SrMo2O4 (space group Fd-3m), at 300 K; ML-r²SCAN+U; isotopically pure κph: 6.6 W/m·K
Cs₃EuSb₃Pb₂S₃O₆ (space group P23), 300 K; ML-r²SCAN+rVV10; isotopically pure κph: 0.50 W/m·K
Sc3Cu9Cd3HfS13 (space group R3), temperature: 300; ML-r2SCAN; κL (avg., isotopically pure, 300 K, r2SCAN-BTE): 0.83 W/m·K
C₉H₁₆N₂O₃ (space group P1̄); ML-r2SCAN; κL (avg., isotopically pure, 300 K, r2SCAN-BTE): 1.59 W/m·K
Al₅AgSe₈ (space group C2); ML-r2SCAN; κL (avg., isotopically pure, 300 K, r2SCAN-BTE): 2.75 W/m·K
ZnLaPO (space group R3̄m), 300 K; ML-r2SCAN; isotopically pure κph: 8.9 W/m·K
AuCr₄YSe₂S₆ (space group P3), 300 K; ML-r2SCAN; isotopically pure κph: 1.35 W/m·K
AgAlCaP₄O₁₃ (space group P1̄), 300 K; ML-r2SCAN; isotopically pure κph: 1.70 W/m·K